LiSbF6 (R-3), S on F's site
functional: ML-DFT-HSE06
remark: further charges may be stable
acceptor ionization energy (0/-): 6.0 eV

Ag3Pr3Sb4 (I-43d, No. 220), Co-on-Sb substitution
functional: ML-r2SCAN+rVV10 with HSE06 band edges
remark: further charges may be stable; 4f levels left out
acceptor ionization energy (0/-): 0.2 eV